Estimated by a model fitted to DFT

Calculations on a niobium dopant on a hafnium site complexed with carbon in an interstitial position in monoclinic HfO₂ with surrogate HSE06 (remark: shallow levels aren't counted) yield a (3−/4−) defect level above the top of the valence band of 5.6 eV.